ML estimates (not calculations).

Calculations on Mg6Au2Al (Immm) with ML-DFT (r2SCAN) yield a lowest plasmon energy ħω_pl of 10.5 eV.
With ML-DFT (r2SCAN), we obtain for orthorhombic Hf<sub>3</sub>CuZn<sub>3</sub> intermetallic (Imm2) a volume-normalised absorption cross-section of a small spherical particle in water over 400–700 nm of 18.8 μm²/μm³.
Calculations on monoclinic MnRhAsO<sub>6</sub> (C2/c) with ML-r²SCAN+U yield a vibrational free energy F<sub>vib</sub> at T = 600 K of -18 meV per atom.
With ML-r²SCAN+rVV10, we obtain for orthorhombic Ba<sub>3</sub>Ni<sub>2</sub>Sn<sub>3</sub>Se<sub>3</sub>S<sub>7</sub> (Pmm2) a crystal binding energy relative to isolated atoms of 4.27 eV atom⁻¹.